Compound; Space group; System; Method; Remark; Result
NaAgI2; R-3m; -; ML-DD-r²SCANH with spin-orbit coupling; -; estimated band gap 3.98 eV
amorphous SiO2/HfO2 with an oxide layer of 75% Nb and 25% Ce; -; -; ML-r²SCAN; "a learned potential made the glass; this method failed a lab check; the HfO2 is largely crystalline"; threshold shift -0.384 V
TiMnNbZn5 intermetallic; I4/mmm, tetragonal; -; ML-r²SCAN; -; shear modulus 59 GPa
MgPd6Zn5 intermetallic; Cmmm, orthorhombic; (131) face; ML-r²SCAN; -; surface energy 1.37 J/m2